A fitted model's guesses for materials that may not exist (not first-principles results)

Within ML-DFT-r2SCAN, BaZrN2 [P3m1] (at 300 K) is found to have an isotopically pure lattice thermal conductivity of 5 W/(m K).

Cs2Sn2O3(100) surface [I213, cubic] was studied in ML-r2SCAN+rVV10, where its IP equals 2.9 eV.

Cu8PoSb8S7N8 [P213, cubic] was studied in ML-DFT-r2SCAN, where its conduction-band effective mass equals 1.1 mₑ.

Sr4PdMo5O10 [R-3m] was studied in ML-DFT-r2SCAN, where its elastic shear modulus equals 60 GPa.